Predictions of a model fitted to DFT:

1. Nb3Pt on amorphous SiO2: ML-DFT (r2SCAN) (remark: a learned potential made the glass) unrelaxed Wad 1.82 J m-2